Estimates from a network trained on simulations for possibly hypothetical materials

With ML-r2SCAN+rVV10, we obtain for Mn2Co(NH3)10Cl10 (space group C2/m) a hole mass of 15 m_e.
Calculations on Cs4B9Se9 (space group P-1) with ML-r2SCAN+rVV10 yield a hole mass of 4 m_e.